Learned estimates of DFT results for known or invented materials:

Within ML-r2SCAN+rVV10, a (1 1 0)-oriented surface of monoclinic Fe₅Te₂ (No. 15) is found to have a surface energy per unit area of 0.58 J m⁻².

The (110) surface of LiScGeO4 (P4122) was studied in ML-DFT (r2SCAN), where its surface energy per unit area equals 1.09 J m⁻².

The (110) surface of ScHf3Pt4 (Pm) was studied in ML-DFT (r2SCAN), where its surface energy per unit area equals 1.79 J m⁻².

A (1 1 0)-oriented surface of cubic (BF₃)(BiF₃) (No. 198) was studied in ML-r2SCAN+rVV10, where its surface energy per unit area equals 0.28 J m⁻².